Estimated by a model fitted to DFT

ML-hybrid DFT (HSE06) run on zinc-blende SiC, Cl(C)-Cu(i) pair finished: binding energy (positive if they attract) (Fermi level at the valence band's top) = -1.13 eV
estimated hybrid DFT (HSE06) run on HfZrO4 (Pc, No. 7), P(O)-V(O) pair, ordered alloy structure (remark: shallow levels aren't counted) finished: transition level above valence band (+5/+3) = 2.07 eV
surrogate hybrid DFT (HSE06) run on hexagonal La2O3 (P-3m1), Na on La's site next to interstitial Cr (remark: shallow levels aren't counted) finished: transition level above valence band (0/-1) = 3.23 eV
estimated DFT (r2SCAN) run on CoSi2 (Fm-3m), S migration by the vacancy mechanism, fluorite-type, on Co's site, paired with a vacancy of Co finished: migration barrier = 2.99 eV
ML-predicted hybrid DFT (HSE06) run on monoclinic ZrO2, Ag(Zr)-Ti(Zr) pair (remark: shallow levels aren't counted) finished: transition level above valence band (-3/-4) = 4.45 eV
ML-hybrid DFT (HSE06) run on rock-salt MgO, Ga(Mg)-N(i) pair finished: binding energy (positive if they attract) (Ga_Mg(+1) + N_i(0) → Ga_Mg–N_i(+1)) = 0.2 eV
ML-hybrid DFT (HSE06) run on wurtzite AlN, Sb(Al)-Si(N) pair finished: binding energy (positive if they attract) (between neutral defects) = 2.96 eV
ML-DFT (r2SCAN) run on Y2O3 (Ia-3, No. 206), interstitial Si (Si(i)) diffusion, bixbyite, q = +2 finished: migration barrier = 1.71 eV
estimated hybrid DFT (HSE06) run on wurtzite BeO (P6_3mc, No. 186), Li(i)-Na(i) pair (remark: shallow levels aren't counted) finished: transition level above valence band (0/-2) = 9.28 eV
estimated hybrid DFT (HSE06) run on ferroelectric orthorhombic HfO2, V(Hf)-Co(i) pair finished: binding energy (positive if they attract) (between neutral defects) = 7.26 eV
estimated hybrid DFT (HSE06) run on ZnO (P6_3mc, No. 186), Zn-vacancy-assisted migration of Zn-site Fe, wurtzite, q = -3 finished: migration barrier = 1.27 eV
estimated DFT (r2SCAN) run on WSe2 (P63/mmc), Ru migration by the interstitial mechanism, bulk 2H, charge 0 finished: migration barrier = 1.21 eV
ML-DFT (r2SCAN) run on Si2N2O (Cmc2_1, No. 36), interstitial Ge (Ge(i)) diffusion, orthorhombic, q = +4 finished: migration barrier = 1.24 eV
estimated hybrid DFT (HSE06) run on cubic ZnS, Ca(Zn)-V(S) pair (remark: shallow levels aren't counted) finished: transition level below conduction band (-1/-2) = 0.18 eV
surrogate hybrid DFT (HSE06) run on GaN (P6_3mc, No. 186), interstitial Ag (Ag(i)) diffusion, wurtzite, q = +2 finished: migration barrier = 0.88 eV
ML-predicted DFT (r2SCAN) run on GaAs (F-43m), W migration by the interstitial mechanism, zinc-blende, charge +2 finished: migration barrier = 1.32 eV
surrogate DFT (r2SCAN) run on In2O3 (Ia-3, No. 206), In-vacancy-assisted migration of In-site Ga, bixbyite, q = -3 finished: migration barrier = 2.12 eV
surrogate hybrid DFT (HSE06) run on low quartz (SiO2), Cu(Si)-Zr(Si) pair finished: binding energy (positive if they attract) (between neutral defects) = 0.76 eV
ML-predicted hybrid DFT (HSE06) run on HfSiO4 (I4_1/amd, No. 141), La(Si)-H(i) pair finished: binding energy (positive if they attract) (between neutral defects) = 5.68 eV
estimated hybrid DFT (HSE06) run on GaSb (F-43m, No. 216), Ga-vacancy-assisted migration of Ga-site Hf, zinc-blende, q = -2 finished: migration barrier = 2.05 eV
ML-DFT (r2SCAN) run on SnO2 (P4_2/mnm, No. 136), interstitial Cr (Cr(i)) diffusion, rutile, q = +6 finished: migration barrier = 1.14 eV
estimated hybrid DFT (HSE06) run on β-Ga2O3 (C2/m, No. 12), Ag(Ga)-Be(Ga) pair finished: binding energy (positive if they attract) (between neutral defects) = 0.73 eV
ML-hybrid DFT (HSE06) run on ZnTe (F-43m), Cl on Te's site next to interstitial vanadium (V, which isn't a vacancy) finished: binding energy (positive if they attract) (between neutral defects) = 1.56 eV
ML-hybrid DFT (HSE06) run on 2H-WS2 (P6_3/mmc, No. 194), Ag(W)-Al(W) pair (remark: shallow levels aren't counted) finished: transition level above valence band (-1/-2) = 0.62 eV
ML-predicted hybrid DFT (HSE06) run on cubic diamond (C), Te(C)-C(i) pair (remark: shallow levels aren't counted) finished: transition level above valence band (+1/0) = 1.96 eV
estimated hybrid DFT (HSE06) run on alpha-quartz GeO2 (P3121), Te on O's site next to a vacancy of O (remark: shallow levels aren't counted) finished: transition level above valence band (+4/+3) = 0.55 eV
ML-hybrid DFT (HSE06) run on α-Al2O3, Ge(Al)-Na(Al) pair finished: binding energy (positive if they attract) (Ge_Al(+1) + Na_Al(+1) → Ge_Al–Na_Al(+2)) = 0.14 eV
surrogate hybrid DFT (HSE06) run on zinc-blende AlAs, Mo(Al)-Se(As) pair (remark: shallow levels aren't counted) finished: transition level above valence band (+2/+1) = 0.67 eV
surrogate hybrid DFT (HSE06) run on diamond-cubic Ge (Fd-3m, No. 227), F(i)-K(i) pair finished: binding energy (positive if they attract) (between neutral defects) = 1.33 eV
ML-predicted hybrid DFT (HSE06) run on rutile (TiO2), H(i)-Li(i) pair finished: binding energy (positive if they attract) (H_i(0) + Li_i(+1) → H_i–Li_i(+1)) = -0.03 eV
ML-predicted hybrid DFT (HSE06) run on tetragonal SrTiO3, Na(Ti)-Ni(i) pair finished: binding energy (positive if they attract) (Na_Ti(-3) + Ni_i(0) → Na_Ti–Ni_i(-3)) = 0.34 eV
ML-predicted hybrid DFT (HSE06) run on ZrSiO4 (I41/amd), interstitial Fe next to interstitial H (remark: shallow levels aren't counted) finished: transition level above valence band (+4/+3) = 0.9 eV